Ho on an AlGaSb2(110) substrate by ML-r2SCAN meta-GGA → interfacial energy per unit area (γ_int) -2.15 J/m²
Lu3Si5 on a BeTe(001) substrate by ML-r2SCAN meta-GGA → interfacial energy per unit area (γ_int) 0.07 J/m²
MgPd on BAs(001) by ML-r2SCAN meta-GGA → interfacial energy per unit area (γ_int) 0.65 J/m²
LaSn3 on InAlP2(110) by ML-r2SCAN meta-GGA → interfacial energy per unit area (γ_int) 0.21 J/m²
ZrSi on a H-terminated diamond(110) substrate by ML-r2SCAN meta-GGA → interfacial energy per unit area (γ_int) 1.09 J/m²
NiB on a c-BN(110) substrate by ML-r2SCAN meta-GGA → interfacial energy per unit area (γ_int) 3.70 J/m²
CoGa on a Ga2AsP(110) substrate by ML-r2SCAN meta-GGA → interfacial energy per unit area (γ_int) 0.97 J/m²
ZrZn on a Ga2AsP(001) substrate by ML-r2SCAN meta-GGA → interfacial energy per unit area (γ_int) -0.28 J/m²
VAu2 on a GaSb(001) substrate by ML-r2SCAN meta-GGA → interfacial energy per unit area (γ_int) 0.59 J/m²
PtGe2 on ZnTe(001) by ML-r2SCAN meta-GGA → interfacial energy per unit area (γ_int) 0.79 J/m²
Hf2Au on a ZnS(110) substrate by ML-r2SCAN meta-GGA → interfacial energy per unit area (γ_int) -0.02 J/m²
V3Si on a Ga2AsP(001) substrate by ML-r2SCAN meta-GGA → interfacial energy per unit area (γ_int) 0.64 J/m²
PdSn4 on an AlGaSb2(110) substrate by ML-r2SCAN meta-GGA → interfacial energy per unit area (γ_int) 0.45 J/m²
YZn on a BP(110) substrate by ML-r2SCAN meta-GGA → interfacial energy per unit area (γ_int) -0.23 J/m²
HfC on Si(001), with segregated S by ML-r2SCAN meta-GGA → interfacial energy per unit area (γ_int) 1.14 J/m²
W2B on Cd2SeTe(001) by ML-r2SCAN meta-GGA → interfacial energy per unit area (γ_int) 1.98 J/m²
PdCu on an AlN(0001) substrate by ML-r2SCAN meta-GGA → interfacial energy per unit area (γ_int) 2.01 J/m²
MgIn on Si(110) by ML-r2SCAN meta-GGA → interfacial energy per unit area (γ_int) 0.72 J/m²
Pd2Si on a GaN(10-10) substrate by ML-r2SCAN meta-GGA → interfacial energy per unit area (γ_int) 1.64 J/m²
ErGa3 on an InGaAs2(001) substrate by ML-r2SCAN meta-GGA → interfacial energy per unit area (γ_int) 0.08 J/m²
NbAl3 on a GaAs(110) substrate by ML-r2SCAN meta-GGA → interfacial energy per unit area (γ_int) 1.27 J/m²
RhTe on a Si(111) substrate, with segregated H by ML-r2SCAN meta-GGA → interfacial energy per unit area (γ_int) -0.51 J/m²
K on CdSe(0001) by ML-r2SCAN meta-GGA → interfacial energy per unit area (γ_int) -2.09 J/m²
SrSi on an AlGaN2(0001) substrate by ML-r2SCAN meta-GGA → interfacial energy per unit area (γ_int) 1.01 J/m²